According to ML-HSE06 + SOC, the GaAs₀.₃₁₂₅P₀.₆₈₇₅/GaAs₀.₁₂₅P₀.₈₇₅ interface, coherently strained to (001)-oriented GaP (remark: this method failed a lab check) has a conduction band step from the first layer to the second layer of 0.01 eV.
At the ML-HSE06 + SOC level, the Ge₀.₉₃₇₅Sn₀.₀₆₂₅/In₀.₆₂₅Ga₀.₃₇₅P interface, coherently strained to (001)-oriented ZnSe (remark: this method failed a lab check) shows a conduction band step from the first layer to the second layer of 0.14 eV.
At the ML-HSE06 + SOC level, the GaP/Zn₀.₈₁₂₅Mg₀.₁₈₇₅S₀.₁₂₅Se₀.₈₇₅ interface, coherently strained to (001)-oriented Al₀.₄₃₇₅Ga₀.₅₆₂₅P (remark: this method failed a lab check) shows a conduction band step from the first layer to the second layer of -0.12 eV.
According to ML-HSE06 + SOC, In0.75Al0.25As/Zn0.8125Cd0.1875Te on MgTe(110) (remark: this method failed a lab check) has a conduction band step from the first layer to the second layer of 1.23 eV.